Within ML-r2SCAN+U and HSE06, the silver zinc scandium fluoride AgZnScF₆ (C2/c, no. 15) is found to have a wavenumber of the highest-lying longitudinal polar phonon of 556 1/cm. Within ML-DFT (r2SCAN), the barium platinum fluoride Ba₂PtF₈ (C2/m, no. 12) (T = 300 K) is found to have a median relaxation time τ of the heat carriers of 5.3 ps. Within ML-DFT (r2SCAN), the barium silicide Ba₅Si₄ (C2/m, no. 12) is found to have an elastic stiffness constant C11 of 57 GPa. Within ML-DFT (r2SCAN), the cobalt copper germanide Co₂CuGe₃ (P2₁/c, no. 14) is found to have an elastic stiffness constant C13 of 88 GPa.